Machine-learning estimates, not calculations

Crystal; Method; Remark; Work of separation [J/m²]
orthorhombic Pd3S(001) grown on monoclinic SrBi2O4(100); ML-r²SCAN+rVV10; this method failed a lab check: work of separation; 0.87
Li(110) bonded to BeO(10−10) (wurtzite type); ML-r²SCAN+rVV10; this method failed a lab check: a work of adhesion's change between two substrates; 0.65
orthorhombic FeAl6(001) grown on bcc W(110); ML-r²SCAN+rVV10; -; 4.52
tetragonal YSi2(001) grown on orthorhombic Pb2OClF(010); ML-r²SCAN+rVV10; this method failed a lab check: work of separation; 0.65